# A fitted model's guesses for known or invented materials

With ML-r2SCAN+rVV10, we obtain for Mg(XeF2)2(BF4)2 [Fdd2, No. 43] a hole mass of 17.8 m_e.
Calculations on Cr3RhS6 [R-3, No. 148] with ML-r2SCAN+rVV10 yield a hole mass of 1.39 m_e.
With ML-r2SCAN+rVV10, we obtain for Cs2BrF [P4/nmm, No. 129] a hole mass of 4.4 m_e.
Calculations on ordered K0.6Rb0.4O [P42/mnm, No. 136] with ML-r²SCAN yield a hole mass of 10.3 m_e.
With ML-HSE06 with spin-orbit coupling where it matters, averaged at 300 K, over all directions, we obtain for AgHgInTe3 [Cm, No. 8] a mean hole mass in HSE06 of 0.36 mₑ.
Calculations on Ba7CaP4S2 [R32, No. 155] with ML-r2SCAN+rVV10 yield a hole mass of 1.00 m_e.
With ML-r²SCAN, we obtain for Sr2BeAl2Se4O2 [C2/m, No. 12] a hole mass of 0.95 m_e.
Calculations on C8H14I4CuAs4S2 [P-1, No. 2] with ML-r2SCAN+rVV10 yield a hole mass of 6.3 m_e.
With ML-r²SCAN, we obtain for Cs2Al6H9RuCl2F13 [Cm] a hole mass of 14.2 m_e.
Calculations on LuBi3O6 [P1, No. 1] with ML-r2SCAN+rVV10 yield a hole mass of 3.00 m_e.
With ML-r²SCAN, we obtain for K2Na(NH2)3 [P42/m, No. 84] a hole mass of 8.4 m_e.
Calculations on Si2AsPN4O18 [P-1] with ML-r2SCAN+rVV10 yield a hole mass of 13.2 m_e.
Calculations on Ba2CaC6O6N6 [R-3, No. 148] with ML-r2SCAN, averaged at 300 K, over all directions yield a mean hole mass of 9.3 mₑ.
Calculations on BaGeOF4 [Pbcm] with ML-r²SCAN yield a hole mass of 3.21 m_e.
Calculations on KLiF3 [Pmmn, No. 59] with ML-r²SCAN yield a hole mass of 5.5 m_e.
Calculations on Y3Al3V2Ni2O20 [Cm, No. 8] with ML-r²SCAN yield a hole mass of 7.0 m_e.